Q: What does ML-r²SCAN+U and HSE06 give for MgFe2F6 (#136)?
A: The static k value is 5.92.

Q: What does ML-r²SCAN and r²SCAN+rVV10 give for Nb2Cu6ReCl18 (#14)?
A: The static k value is 7.5.

Task: estimate the ML-r²SCAN result for Ba3HfSe5 (#127).
Answer: static k value 21.0

Q: What does ML-r²SCAN give for CaInW2O8 (P-1)?
A: The static k value is 19.7.

Task: estimate the ML-r²SCANh result for MgPdO3 (#212).
Answer: static k value 9.6

Q: What does ML-r²SCAN give for Ga2SiO5 (I41/amd)?
A: The static k value is 11.2.

Task: estimate the ML-r²SCAN+U, with HSE06's ε∞ result for Sr2LuVO6 (#225).
Answer: static k value 91

Q: What does ML-r²SCAN give for CaNb2N4 (#9)?
A: The static k value is 24.1.

Q: What does ML-r²SCAN give for Ca3InN3 (P21/c)?
A: The static k value is 20.2.

Task: estimate the ML-r²SCAN0 result for Sr3Hf2O7 (#139).
Answer: static k value 39.4

Task: estimate the ML-r²SCAN result for CaSc2O4 (#62).
Answer: static k value 20.1

Task: estimate the ML-r²SCAN+U and HSE06 result for BaNi2(PO4)2 (#148).
Answer: static k value 8.7

Q: What does ML-r²SCANh give for BaZnO2 (#62)?
A: The static k value is 14.1.

Q: What does ML-r²SCAN+U and HSE06 give for RbCr4CuAg3F18 (#5)?
A: The static k value is 6.8.

Q: What does ML-r²SCAN give for LaTe2 (#12)?
A: The static k value is 17.5.

Q: What does ML-r²SCAN give for LaCu3S3 (#6)?
A: The static k value is 16.7.

Q: What does ML-r²SCAN+U+rVV10 and HSE06 give for WI2 (#12)?
A: The static k value is 6.7.

Task: estimate the ML-HSE result for YS2 (#113).
Answer: static k value 19.9

Task: estimate the ML-r²SCAN result for Gd3NbO7 (#2).
Answer: static k value 41.1

Q: What does ML-r²SCAN and r²SCAN+rVV10 give for Si2Se3 (#8)?
A: The static k value is 6.00.

Q: What does ML-r²SCAN give for LuGeO3 (#62)?
A: The static k value is 16.4.

Task: estimate the ML-r²SCAN result for CaHf(SO4)3 (R3c).
Answer: static k value 6.7

Task: estimate the ML-r²SCAN and HSE06 result for RbGdW2O8 (#15).
Answer: static k value 12.8

Task: estimate the ML-r²SCAN result for LiEu3SiO4Cl3 (Pmna).
Answer: static k value 10.6